Machine-learning estimates, not calculations

4H-CSi, Cr_C-Be_i by surrogate HSE06 (remark: shallow levels aren't counted) -> transition level above valence band (+1/0) 2.36 eV
rutile GeO2 [P4_2/mnm, No. 136], C_Ge-Ga_Ge by estimated HSE06 (remark: shallow levels aren't counted) -> transition level above valence band (0/-1) 0.77 eV
C [Fd-3m], In on C's site next to interstitial Ni by ML-predicted HSE06 (remark: shallow levels aren't counted) -> transition level above valence band (0/-1) 3.51 eV
h-BN [P6_3/mmc, No. 194], B_N-P_N by ML-estimated HSE06 (remark: shallow levels aren't counted) -> transition level above valence band (0/-1) 3.73 eV
rutile (O2Ti), Be_Ti-V_O by surrogate HSE06 (remark: shallow levels aren't counted) -> transition level above valence band (0/-1) 3.3 eV
HfO4Si [I4_1/amd, No. 141], As_O-F_O by ML-estimated HSE06 (remark: shallow levels aren't counted) -> transition level above valence band (0/-2) 5.78 eV
zinc-blende SiGe [F-43m], C on Si's site next to Mg on Si's site, an ordered alloy by ML-predicted HSE06 (remark: shallow levels aren't counted) -> transition level above valence band (0/-1) 0.16 eV
monoclinic HfO2, Hf_O-Li_i by ML-predicted HSE06 (remark: shallow levels aren't counted) -> transition level above valence band (+3/+2) 3.46 eV